{"formula": "La3AsS", "sg": "R-3m", "xc": "ML-r2SCAN+rVV10", "predicted E_gap [eV]": 0.0}
{"formula": "Ni5ZrO4(BO3)2", "sg": "Pmc2_1", "xc": "ML-r2SCAN meta-GGA", "effective hole mass [m0]": 2.6}